Values estimated by a neural network for possibly hypothetical materials (not calculations)

an ML model of a calculation of effective masses (r2SCAN on HSE06's structure, without spin-orbit coupling) predicts that Cd₂ZnSe₂S (Imm2) has an average effective mass of holes of 0.68 m₀. ML-r2SCAN predicts that NaPaOS₂ (P4/mmm) has a hole mass of 0.52 m₀. ML-r2SCAN predicts that Ac₄ZnPb₇I₄Br₄F₂₀ (C2) has a hole mass of 1.92 m₀. ML-r2SCAN+rVV10 gives ordered Ba₀.₂₅Sr₀.₇₅S (P4/mmm) a hole mass of 0.89 m₀.